monoclinic Zr₂SbSe₆ (C2/m)
functional: ML-r2SCAN+rVV10
bulk elastic modulus: 30.7 GPa